Estimates, from a fitted model

For each compound: ML-estimated thermal conductivity κ [W/(m K)]; ML-estimated melting point T_m [K]; ML-estimated linear thermal expansion coefficient [10⁻⁶/K]
RuMo$_{4}$Al$_{8}$ 6.7, 1812, 9.6
ZrPdAs$_{4}$ 4.2, 1253, 10.4
PdCoSn 18, 1238, 14.2
Ta$_{4}$Zn$_{7}$O$_{17}$ 3.5, 1667, 7.9
Zr$_{0.24}$Ti$_{0.76}$CoSb 14, 1739, 8.9
LaTlSe$_{2}$ 1.1, 1462, 14.1
MgCr5S8 3.4, 1689, 8.0
Ca$_{4}$YbDy$_{3}$O$_{10}$ (space group Cm, No. 8) 2.4, 2307, 9.1